# Learned estimates of DFT results for materials that may not exist (not first-principles results)

ML-r2SCAN run on Li3Cd2SiAs (C2), at 300 kelvin finished: kL (no isotope scattering) = 1.7 W m-1 K-1
ML-r2SCAN run on CaMgIn6Hg2Sb3Se19 (P-1) finished: average LTC at 300 K excluding isotope scattering, from r2SCAN Boltzmann transport calculations = 0.5 W m-1 K-1